Values estimated by a neural network.

We ran ML-HSE06 on BaLaBTiO₆ in Pmmm, #47 and found that its predicted energy gap is 3.6 eV. We ran ML-HSE06 on Ca₂Zn₅O₇ in I4/mmm, #139 and found that its predicted energy gap is 2.7 eV. When LiInSeTe in I2₁2₁2₁, #24 is calculated with ML-HSE06, the predicted energy gap is 2.3 eV. When YNbIr₂Sb₂ in Pmn2₁, #31 is calculated with ML-HSE06, the predicted energy gap is 1.2 eV. We ran ML-HSE06 on Ba₄Te₂WO₁₂ in R3m, #160 and found that its predicted energy gap is 2.9 eV. We ran ML-HSE06 on KLiFe₂Br₄Cl₄ in Fmm2, #42 and found that its predicted energy gap is 2.9 eV. We ran ML-HSE06 on AgHg in Cm, #8 and found that its predicted energy gap is 0.0 eV. When Ca₃SrBr₈ in R3̄m, #166 is calculated with ML-HSE06, the predicted energy gap is 5.5 eV.